Calculated results with some random noise added

approximate HSE06 hybrid DFT gives an arsenic atom occupying a silicon lattice site in alpha-quartz SiO$_{2}$ [P3$_{2}$21] a (+/-) thermodynamic transition level above the valence band edge of 4.47 eV.

approximate HSE06 hybrid DFT predicts that Si on Al's site next to Zn on Al's site in α-Al2O3 [R-3c] has a binding energy E$_{b}$ (energy cost of separating the pair) for (Si$_{\mathrm{Al}}$-Zn$_{\mathrm{Al}}$)$^{×}$ formed from Si$_{\mathrm{Al}}^{•}$ + Zn$_{\mathrm{Al}}$′ of 0.54 eV.

approximate r2SCAN meta-GGA gives diffusion of the Si$_{\mathrm{Hf}}$-V$_{\mathrm{Hf}}$ complex in monoclinic HfO$_{2}$ (q=-4) a migration barrier height along [1 $\bar{1}$ $\bar{1}$] of 4.46 eV.